# Predictions of a model fitted to DFT for real and hypothetical materials (not calculations)

AlAs/In₀.₃₁₂₅Al₀.₆₈₇₅As₀.₃₇₅P₀.₆₂₅ interface, strained to GaAs (001) | ML-HSE06+SOC (remark: this method failed a lab check) | Ev(AlAs) - Ev(In₀.₃₁₂₅Al₀.₆₈₇₅As₀.₃₇₅P₀.₆₂₅) 0.1 eV
GaAsSb (Sb fraction 0.375)/In₀.₅Al₀.₂₅Ga₀.₂₅As₀.₃₁₂₅P₀.₆₈₇₅ interface, strained to InP (001) | ML-HSE06+SOC (remark: this method failed a lab check) | Ev(GaAs₀.₆₂₅Sb₀.₃₇₅) - Ev(In₀.₅Al₀.₂₅Ga₀.₂₅As₀.₃₁₂₅P₀.₆₈₇₅) 0.7 eV
AlGaN (Al fraction 0.25)/In₀.₁₈₇₅Al₀.₆₂₅Ga₀.₁₈₇₅N interface, strained to GaN (0001) | ML-HSE06+SOC (remark: this method failed a lab check) | Ev(Al₀.₂₅Ga₀.₇₅N) - Ev(In₀.₁₈₇₅Al₀.₆₂₅Ga₀.₁₈₇₅N) 0.0 eV
In₀.₂₅Al₀.₀₆₂₅Ga₀.₆₈₇₅As/In₀.₃₇₅Al₀.₃₁₂₅Ga₀.₃₁₂₅As interface, strained to GaAs (001) | ML-HSE06+SOC (remark: this method failed a lab check) | Ev(In₀.₂₅Al₀.₀₆₂₅Ga₀.₆₈₇₅As) - Ev(In₀.₃₇₅Al₀.₃₁₂₅Ga₀.₃₁₂₅As) 0.1 eV
GaSb/AlAsP (P fraction 0.625) interface, strained to InAs₀.₆₈₇₅P₀.₃₁₂₅ (001) | ML-HSE06+SOC (remark: this method failed a lab check) | Ev(GaSb) - Ev(AlAs₀.₃₇₅P₀.₆₂₅) 1.1 eV
ZnCdSe (Zn fraction 0.5625)/Al₀.₂₅Ga₀.₇₅As₀.₈₁₂₅Sb₀.₁₈₇₅ interface, strained to InP (001) | ML-HSE06+SOC (remark: this method failed a lab check) | Ev(Zn₀.₅₆₂₅Cd₀.₄₃₇₅Se) - Ev(Al₀.₂₅Ga₀.₇₅As₀.₈₁₂₅Sb₀.₁₈₇₅) -1.0 eV
Si0.03125Ge0.96875/Si0.125Ge0.875 on MgS0.5625Se0.4375(001) | ML-HSE06+SOC (remark: this method failed a lab check) | Ev(Si₀.₀₃₁₂₅Ge₀.₉₆₈₇₅) - Ev(Si₀.₁₂₅Ge₀.₈₇₅) 0.1 eV
Si₀.₇₅Ge₀.₁₅₆₂₅Sn₀.₀₉₃₇₅/Hg₀.₁₂₅Zn₀.₈₇₅S₀.₀₆₂₅Se₀.₉₃₇₅ interface, strained to Si₀.₃₇₅Ge₀.₆₂₅ (001) | ML-HSE06+SOC (remark: this method failed a lab check) | Ev(Si₀.₇₅Ge₀.₁₅₆₂₅Sn₀.₀₉₃₇₅) - Ev(Hg₀.₁₂₅Zn₀.₈₇₅S₀.₀₆₂₅Se₀.₉₃₇₅) 0.8 eV
AlAsSb (Sb fraction 0.875)/InAlAs (In fraction 0.5625) interface, strained to GaSb (001) | ML-HSE06+SOC (remark: this method failed a lab check) | Ev(AlAs₀.₁₂₅Sb₀.₈₇₅) - Ev(In₀.₅₆₂₅Al₀.₄₃₇₅As) 0.2 eV
AlAsSb (Sb fraction 0.375)/In₀.₃₇₅Al₀.₆₂₅As₀.₇₅P₀.₂₅ interface, strained to InAs₀.₄₃₇₅P₀.₅₆₂₅ (001) | ML-HSE06+SOC (remark: this method failed a lab check) | Ev(AlAs₀.₆₂₅Sb₀.₃₇₅) - Ev(In₀.₃₇₅Al₀.₆₂₅As₀.₇₅P₀.₂₅) 0.2 eV
In₀.₈₇₅Al₀.₀₆₂₅Ga₀.₀₆₂₅Sb/InAlSb (In fraction 0.1875) interface, strained to In₀.₈₁₂₅Al₀.₁₈₇₅Sb (001) | ML-HSE06+SOC (remark: this method failed a lab check) | Ev(In₀.₈₇₅Al₀.₀₆₂₅Ga₀.₀₆₂₅Sb) - Ev(In₀.₁₈₇₅Al₀.₈₁₂₅Sb) 0.2 eV
GaSb/Hg₀.₀₆₂₅Zn₀.₈₁₂₅Cd₀.₁₂₅Te interface, strained to GaSb (110) | ML-HSE06+SOC (remark: this method failed a lab check) | Ev(GaSb) - Ev(Hg₀.₀₆₂₅Zn₀.₈₁₂₅Cd₀.₁₂₅Te) 0.7 eV
In0.625Ga0.375As0.5625P0.4375/InP on InP(001) | ML-HSE06+SOC (remark: this method failed a lab check) | Ev(In₀.₆₂₅Ga₀.₃₇₅As₀.₅₆₂₅P₀.₄₃₇₅) - Ev(InP) 0.3 eV
In0.3125Ga0.6875As/InAs0.125P0.875 on In0.375Ga0.625As(001) | ML-HSE06+SOC (remark: this method failed a lab check) | Ev(In₀.₃₁₂₅Ga₀.₆₈₇₅As) - Ev(InAs₀.₁₂₅P₀.₈₇₅) 0.3 eV
MgSSe (Se fraction 0.6875)/In₀.₂₅Al₀.₇₅As₀.₆₂₅Sb₀.₃₇₅ interface, strained to InP (110) | ML-HSE06+SOC (remark: this method failed a lab check) | Ev(MgS₀.₃₁₂₅Se₀.₆₈₇₅) - Ev(In₀.₂₅Al₀.₇₅As₀.₆₂₅Sb₀.₃₇₅) -2.2 eV
InGaN (In fraction 0.0625)/In₀.₁₂₅Al₀.₄₃₇₅Ga₀.₄₃₇₅N interface, strained to GaN (0001) | ML-HSE06+SOC (remark: this method failed a lab check) | Ev(In₀.₀₆₂₅Ga₀.₉₃₇₅N) - Ev(In₀.₁₂₅Al₀.₄₃₇₅Ga₀.₄₃₇₅N) 0.2 eV
Ge/Si₀.₂₅Ge₀.₆₈₇₅Sn₀.₀₆₂₅ interface, strained to Si₀.₉₃₇₅Sn₀.₀₆₂₅ (001) | ML-HSE06+SOC (remark: this method failed a lab check) | Ev(Ge) - Ev(Si₀.₂₅Ge₀.₆₈₇₅Sn₀.₀₆₂₅) 0.1 eV
In₀.₂₅Al₀.₁₈₇₅Ga₀.₅₆₂₅As/InAsP (P fraction 0.875) interface, strained to InP (001) | ML-HSE06+SOC (remark: this method failed a lab check) | Ev(In₀.₂₅Al₀.₁₈₇₅Ga₀.₅₆₂₅As) - Ev(InAs₀.₁₂₅P₀.₈₇₅) 0.3 eV
InAsP (P fraction 0.6875)/GaAsSb (Sb fraction 0.9375) interface, strained to In₀.₄₃₇₅Al₀.₅₆₂₅As (001) | ML-HSE06+SOC (remark: this method failed a lab check) | Ev(InAs₀.₃₁₂₅P₀.₆₈₇₅) - Ev(GaAs₀.₀₆₂₅Sb₀.₉₃₇₅) -1.0 eV
In₀.₅₆₂₅Al₀.₁₈₇₅Ga₀.₂₅As/InAlP (In fraction 0.875) interface, strained to AlSb (001) | ML-HSE06+SOC (remark: this method failed a lab check) | Ev(In₀.₅₆₂₅Al₀.₁₈₇₅Ga₀.₂₅As) - Ev(In₀.₈₇₅Al₀.₁₂₅P) 0.3 eV
In₀.₅Al₀.₁₂₅Ga₀.₃₇₅As/In₀.₈₇₅Ga₀.₁₂₅As₀.₆₈₇₅P₀.₃₁₂₅ interface, strained to In₀.₃₇₅Al₀.₆₂₅As (001) | ML-HSE06+SOC (remark: this method failed a lab check) | Ev(In₀.₅Al₀.₁₂₅Ga₀.₃₇₅As) - Ev(In₀.₈₇₅Ga₀.₁₂₅As₀.₆₈₇₅P₀.₃₁₂₅) 0.0 eV
InAsP (P fraction 0.0625)/In₀.₆₂₅Al₀.₃₇₅As₀.₈₇₅P₀.₁₂₅ interface, strained to InP (110) | ML-HSE06+SOC (remark: this method failed a lab check) | Ev(InAs₀.₉₃₇₅P₀.₀₆₂₅) - Ev(In₀.₆₂₅Al₀.₃₇₅As₀.₈₇₅P₀.₁₂₅) 0.4 eV
GaAs/GaP0.375Sb0.625 on InP(001) | ML-HSE06+SOC (remark: this method failed a lab check) | Ev(GaAs) - Ev(GaP₀.₃₇₅Sb₀.₆₂₅) -0.2 eV
InAs/AlGaSb (Al fraction 0.75) interface, strained to InSb (110) | ML-HSE06+SOC (remark: this method failed a lab check) | Ev(InAs) - Ev(Al₀.₇₅Ga₀.₂₅Sb) -0.1 eV